Surrogate-model predictions

When an ErMg(111)/PrPt2(111) stack is calculated with ML-estimated r²SCAN+rVV10, the work of separation is 3.55 J/m². When Mo(110) on MgB2(10−11) (aluminium diboride structure) is calculated with ML-estimated r²SCAN+rVV10 (remark: this method has passed no lab check, and failed one on pairs that react), the work of separation is 4.01 J/m².